Properties predicted by machine learning

Q: What does ML-r2SCAN+rVV10 with HSE06 band edges give for monolayer SnS on AuAl2(111) (remark: this method failed a lab check)?
A: The electron barrier is 0.85 eV.

Task: estimate the ML-r2SCAN+rVV10 result for the (011) surface of Pd6Ag5Te (Immm).
Answer: work function 4.62 eV

Task: estimate the ML-DFT-r2SCAN result for Ba3Sb2O7 (Cmcm).
Answer: formation energy -2.32 eV/atom

Task: estimate the ML-DFT-HSE06 result for Dy on the Cd site (Dy_Cd) in InCd2AgSe4 (I-42m) (remark: further charges may be stable; 4f levels left out).
Answer: transition level above valence band (+1/0) 1.20 eV